Q: What does ML-DFT (r2SCAN) give for Al0.52Si0.48O1.16N0.387 glass (remark: a learned potential made the glass)?
A: The static relative permittivity is 7.33.